Sr2PtInO6 [Fm-3m]; ML-r²SCAN (remark: without LO-TO splitting); highest zone-center phonon 767 cm⁻¹
Sn/AlAs(001) metal-semiconductor junction; ML-r²SCAN; interface energy 0.5 J/m²
In5Br9 [R-3c]; ML-r2SCAN+rVV10; estimated band gap 2.7 eV
Zr3In/β-Ga2O3(001) metal-semiconductor junction; ML-r2SCAN with HSE06 band edges (remark: this method failed a lab check); electron barrier -0.1 eV